Predictions of a model fitted to DFT for materials that may not exist.

ML-r2SCAN predicts that RuRh₆Ge (space group P4/mmm) has a ratio of absorption cross-section to particle volume for a small sphere suspended in water at wavelengths of 400 to 700 nm of 7.50 μm²/μm³.